Values estimated by a neural network for possibly hypothetical materials (not simulated directly)

ML-r2SCAN with HSE06 band edges run on V3Pd on 6H-SiC(0001) (remark: this method failed a lab check) finished: n-type Schottky barrier = 0.73 eV
ML-DFT-r2SCAN run on solid solution of hafnium in copper at a temperature of 450 K finished: free energy of grain boundary segregation = -0.87 eV
ML-DD-r2SCANH with spin-orbit coupling run on Na4Zr2Te3Se3 [No. 91] finished: estimated energy gap = 1.57 eV
ML-r2SCAN+rVV10 run on single-layer WSi2N4/Ru(10-11) interface finished: work per unit area to rigidly separate the interface = 0.61 J/m^2
ML-DFT-r2SCAN run on Cs2Hf4Cd3Cl2F22 [No. 2] finished: E_f = -3.48 eV atom⁻¹
ML-HSE06+SOC run on ZnSe–In0.125Ga0.875As0.375P0.625 heterointerface on GaSb(001) (remark: this method failed a lab check) finished: conduction band offset Ec(In0.125Ga0.875As0.375P0.625) − Ec(ZnSe) = -0.21 eV
ML-r2SCAN+U run on LiV4Zn2CoWO16 [No. 14] finished: valence-band hole effective mass = 16.3 m_e
ML-DFT-r2SCAN run on Nb3Be2Ga [P4/mmm] finished: plasma frequency = 4.91 eV
ML-HSE06+SOC run on Hg0.1875Zn0.8125Se/Al0.8125Ga0.1875P on GaP(001) (remark: this method failed a lab check) finished: conduction band offset Ec(Al0.8125Ga0.1875P) − Ec(Hg0.1875Zn0.8125Se) = 0.11 eV
ML-r2SCAN+rVV10 run on Y4OsCl4 [No. 15] finished: electron band mass = 3.2 m_e
ML-r2SCAN+rVV10 run on C16H20MnN6O8 [No. 2] finished: valence-band hole effective mass = 25.7 m_e
ML-DFT-HSE06 run on (1 1 0)-oriented WSb2O6 surface [No. 15], from the bulk band edges finished: ionisation energy = 6.32 eV
ML-DFT-HSE06 run on B9H13ClNO2P [P-1] finished: estimated energy gap = 5.25 eV
ML-r2SCAN+U run on CaMn2O4 [No. 63], evaluated at temperature T = 300 K finished: κ_lat without phonon-isotope scattering = 7.0 W m-1 K-1
ML-r2SCAN+rVV10 run on Ru(0001) on Sb2O3(100) (valentinite structure) (remark: this method failed a lab check) finished: work of separation (WoS) = 0.95 J/m^2
an ML model of the study of adsorption in HSE06+D4 (starting from r2SCAN's structures) run on (0001)-oriented Mg4Sb2O9 surface [No. 165] finished: energy of adsorption of CO from the D4-corrected HSE06 hybrid functional = -0.53 eV
ML-DFT-r2SCAN run on In2Ge2O7 [P41212], neutral Ge vacancy, Ge-rich finished: E_form = 9.37 eV
ML-r2SCAN+rVV10 on a learned potential's paths run on Mg2CdTeS2 [No. 36], migration of the S interstitial, path: the easiest finished: migration barrier = 0.57 eV
ML-DFT-r2SCAN run on YPaN2Se [No. 107] finished: estimated energy gap = 1.82 eV
ML-DFT-PBEsol run on Y2Ti3Te4 [R-3m], (0001) surface finished: electron work function = 4.34 eV
ML-r2SCAN+rVV10 run on ScHf(CN2)2N [No. 2] finished: valence-band hole effective mass = 1.32 m_e
ML-r2SCAN with HSE06 band edges run on Ti3Cu4 on AlGaN2(10-10) (remark: this method failed a lab check) finished: n-type Schottky barrier = 1.34 eV
ML-DFT (LDA) run on V7Ru8As7 [Cmmm], (010) surface finished: electron work function = 4.71 eV
ML-r2SCAN+U run on ZrTiVO6 [No. 5] finished: electron band mass = 4.1 m_e